Estimates, from a fitted model

# ML-estimated modulus of compression [GPa]; ML-estimated formation energy [eV/at.]; ML-estimated Debye temperature [K]; ML-estimated thermal conductivity [W/(cm K)]
EuCo0.55Ni1.45As2, 61, -0.75, 220, 0.113
Ga0.97Fe2.03O4, 176, -1.83, 530, 0.072
Eu4Nb2O, 46.2, -0.82, 180, 0.0118
CaIrS3, 90, -1.14, 310, 0.0333
Sm2TiS5, 87, -2.02, 330, 0.0124
Si(TeO3)2, 40.0, -1.76, 330, 0.0319
tetragonal Hf4N2S5 (space group I4cm), 114, -1.84, 320, 0.0297
Nb17Sn31 (space group P-4n2), 100, -0.22, 250, 0.0489